Estimates for ideal, clean interfaces

Formula; Functional; Remark; W_sep [J/m²]
Mo(110) on B-ended YB2(0001) (aluminium diboride structure); ML-predicted r2SCAN+rVV10; this method has passed no lab check, and failed one on pairs that react; 6.27
W(111) [Pm-3n] on Tc(0001) [P6_3/mmc]; ML-predicted r2SCAN+rVV10; -; 6.06
Li(110) on Si-terminated La2SiO5(010); ML-predicted r2SCAN+rVV10; this method failed a lab check: a work of adhesion's change between two substrates; 1.03
Cu2ZnGeSe4(001) [I-42m] on LaAlO3(01-12) [R-3c]; ML-predicted r2SCAN+rVV10; -; 1.32
Pb(100) [Fm-3m] on Ti2GaC(0001) [P6_3/mmc]; ML-predicted r2SCAN+rVV10; -; 2.65
HfTe2(0001) [P-3m1] on Ge(110) [Fd-3m]; ML-predicted r2SCAN+rVV10; this method failed a lab check: work of separation; 0.33
Cmcm BaPdS2(110) on P42/nmc HfO2(101); ML-predicted r2SCAN+rVV10; -; 0.62
La(001) on Pd-terminated PdCoO2(0001); ML-predicted r2SCAN+rVV10; this method has passed no lab check, and failed one on pairs that react; 4.42
Pt2B(0001) [P6_3/mmc] on Cd2GeAs4(100) [Pnma]; ML-predicted r2SCAN+rVV10; this method failed a lab check: work of separation; 1.73
ScS(100) [Fm-3m] on NdRhO3(100) [Pnma]; ML-predicted r2SCAN+rVV10; this method failed a lab check: work of separation; 2.72
Mg2Ge(111) [Fm-3m] on Bi2O2Te(103) [I4/mmm]; ML-predicted r2SCAN+rVV10; -; 1.05
K2O(110) [Fm-3m] on Gd3NbO7(100) [Cmcm]; ML-predicted r2SCAN+rVV10; -; 2.02
Ti2AlN(0001) [P6_3/mmc] on NdAlO3(11-20) [R-3c]; ML-predicted r2SCAN+rVV10; this method failed a lab check: work of separation; 2.56
NiAl(110) on Al-terminated Ti2AlN(0001); ML-predicted r2SCAN+rVV10; this method has passed no lab check, and failed one on pairs that react; 2.98
Pm-3m HoRh(110) on P21/c MoO2(010); ML-predicted r2SCAN+rVV10; -; 2.5
Hf5Ge3(0001) [P6_3/mcm] on Ti4O5(101) [I4/m]; ML-predicted r2SCAN+rVV10; -; 3.38